Approximate values from a learned model for possibly hypothetical materials (not calculations):

Compound  Symmetry  Theory  Remark  Result
a-Hf0.46La0.34B0.2O1.436N0.196  -  ML-r²SCAN+rVV10  a learned potential made the glass  formation energy -3.3 eV/atom
Al14B3HN17  Cm  ML-DFT (r2SCAN)  -  static permittivity 9
a-Sn7Se80S13  -  ML-DFT (r2SCAN)  a learned potential made the glass  static dielectric constant 8
CsMo2O8V  P-3, no. 147  ML-r²SCAN+U and HSE06  -  static permittivity 7